Machine-learning estimates, not calculations

formula  method  remark  work of separation W_sep [J m⁻²]
tetragonal PbTiO3(100) on top of cubic MgAl2O4(100)  surrogate r2SCAN+rVV10  -  2.21
tetragonal Ti5Se4(100) on top of tetragonal NbPd3(001)  surrogate r2SCAN+rVV10  -  1.87
hexagonal Zr(0001) on top of hexagonal V2GaC(10-10)  surrogate r2SCAN+rVV10  -  3.11
cubic K2O(111) on top of tetragonal CaO2(001)  surrogate r2SCAN+rVV10  -  0.43
cubic TaIr3(100) on top of rhombohedral RbSmS2(11-20)  surrogate r2SCAN+rVV10  this method failed a lab check: work of separation  2.08
cubic HoTl(100) on top of orthorhombic TiGe2(010)  surrogate r2SCAN+rVV10  -  2.82
hexagonal YCu5(0001) on top of orthorhombic Cu2SnTe3(101)  surrogate r2SCAN+rVV10  -  1.78
V(110)/HfSiO4(101)  surrogate r2SCAN+rVV10  this method failed a lab check: a work of adhesion's change between two substrates  2.03